{"compound": "Na/GaSb(100)", "method": "ML-r2SCAN", "specific interface energy γ_i [J/m²]": -1.26}